- Ag₃InO₃ (silver indium oxide) (P2₁/c): ML-r²SCAN, quasi-harmonic to first order r2SCAN-calculated average linear thermal expansivity at T = 300 K 9.6 ppm/°C
- Rb₃Ba₂NpO₆ (rubidium barium neptunium oxide) (C2/m): ML-r2SCAN average linear thermal expansivity at T = 300 K 16.5 ppm/°C
- NiAu₂ intermetallic (P6₂22): ML-r2SCAN average linear thermal expansivity at T = 300 K 16.0 ppm/°C
- MgSe (magnesium selenide) (P6̄m2): ML-r²SCAN, quasi-harmonic to first order r2SCAN-calculated average linear thermal expansivity at T = 300 K 11.4 ppm/°C